1. Ga₄PdZr₅ (space group No. 123): ML-r2SCAN plasma frequency 3.87 eV
2. IrZr₂Ge₂ (space group No. 127): ML-r2SCAN plasma frequency 2.76 eV
3. InPd₂RhBa₈ (space group No. 10): ML-r2SCAN plasma frequency 1.68 eV
4. GaMnCu₂ (space group No. 12): ML-r2SCAN plasma frequency 5.68 eV